formula, symmetry, case, functional, remark, result
tellurium oxynitride glass (TeO1.53N0.313), -, -, ML-r2SCAN, a learned potential made the glass, formation energy -1.26 eV/atom
non-crystalline Ni0.77Co0.15Hf0.08, -, -, ML-r2SCAN, a learned potential made the glass; the modulus is about 15% above a fully relaxed glass's, Young's modulus 134 GPa
Y(0001)/BaO-terminated BaSnO3(001) (cubic perovskite type), -, -, ML-r²SCAN+rVV10, this method failed a lab check, work of separation 1.53 J/m²
CdIn6Cl8, R-3, -, ML-r²SCAN+rVV10, without LO-TO splitting, highest zone-center phonon frequency 236 cm⁻¹
Sr3Pd15Nb2, P4/mmm, -, ML-r2SCAN, -, predicted band gap 0.00 eV
Sr3Cu2Cd2As4, "P-3m1, #164", -, ML-r²SCAN+rVV10, -, shear modulus 39.7 GPa
LuNbO4, "C2/c, #15", lutetium interstitial (Lu_{i}), ML-r²SCAN with HSE06 band edges, further charges may be stable, transition level above valence band (+1/0) 4.15 eV
Re, "P63/mmc, #194", isolated Cu impurity, ML-r2SCAN, -, heat of solution from its element 0.74 eV
ScTi3, P63/mmc, (10-10) surface, ML-r2SCAN, -, work function 3.57 eV
(11-20) Ti2MoN3 surface, "R-3m, #166", -, ML-r2SCAN, -, surface energy 1.75 J/m²
Ca2Mn15AlSi11, "P4mm, #99", -, ML-r2SCAN, -, plasma frequency 1.68 eV
SnGe7Te8, "R3m, #160", interstitial carbon (C_{i}), "an ML model of the study of a defect (r²SCAN+rVV10, against HSE06's band edges)", further charges may be stable, "defect's formation energy in mid-gap, under the growth that favours it 3.14 eV"
"zinc indium tin oxide glass (In/(Zn+In+Sn) = 0.32, Sn/(Zn+In+Sn) = 0.24)", -, -, ML-r²SCAN+rVV10, a learned potential made the glass, Young's modulus 108 GPa
cubic YAg(110) on top of orthorhombic BeSiN2(010), -, -, ML-r²SCAN+rVV10, this method failed a lab check, work of separation 2.34 J/m²
amorphous Mo68Al20Ca12 oxide, -, -, ML-r²SCAN+rVV10, a learned potential made the glass, formation energy -2.55 eV/atom
HgCdTeSe, R3m, F on Se's site, ML-HSE06, further charges may be stable, transition level above valence band (+1/0) 0.38 eV